Machine-learning estimates, not calculations

orthorhombic Nb2B3(010) on tetragonal MoSi2(001)
functional: ML-estimated r²SCAN+rVV10
interfacial work of separation: 4.67 J/m^2

orthorhombic CaAg(111) on tetragonal NbBO4(110)
functional: ML-estimated r²SCAN+rVV10
remark: this method failed a lab check: work of separation
interfacial work of separation: 1.61 J/m^2

hexagonal NiSb(0001) on cubic PbTe(111)
functional: ML-estimated r²SCAN+rVV10
remark: this method failed a lab check: work of separation
interfacial work of separation: 1.58 J/m^2

cubic GeTe(100) on tetragonal Sr2ZnN2(001)
functional: ML-estimated r²SCAN+rVV10
interfacial work of separation: 0.61 J/m^2

Fd-3m LiGa(110) on Pm-3m LaAlO3(110)
functional: ML-estimated r²SCAN+rVV10
remark: this method failed a lab check: work of separation
interfacial work of separation: 1.25 J/m^2

rhombohedral PtCoO2(0001) on hexagonal SrIn2P2(0001)
functional: ML-estimated r²SCAN+rVV10
remark: this method failed a lab check: work of separation
interfacial work of separation: 3.69 J/m^2

cubic LaTe(100) on tetragonal TaP(103)
functional: ML-estimated r²SCAN+rVV10
interfacial work of separation: 1.71 J/m^2

BeO(10−10) (wurtzite type)/Sr(111) interface
functional: ML-estimated r²SCAN+rVV10
remark: this method failed a lab check: a work of adhesion's change between two substrates
interfacial work of separation: 0.51 J/m^2

MgO(001) (rock salt type)/Li(110) interface
functional: ML-estimated r²SCAN+rVV10
remark: this method failed a lab check: a work of adhesion's change between two substrates
interfacial work of separation: 0.76 J/m^2

Pm-3m ScAl3(110) on Pm-3m HoTl(100)
functional: ML-estimated r²SCAN+rVV10
interfacial work of separation: 2.44 J/m^2

I41/amd Sn(100) on I4/mmm Pt2Si(100)
functional: ML-estimated r²SCAN+rVV10
interfacial work of separation: 1.96 J/m^2

orthorhombic SnS(100) on tetragonal La2O2Te(103)
functional: ML-estimated r²SCAN+rVV10
interfacial work of separation: 0.53 J/m^2